# A fitted model's guesses for real and hypothetical materials

crystal; symmetry; method; vF,rms [×10⁵ m/s]
Ba2Sr6CuSi18; R3; ML-r2SCAN; 2.80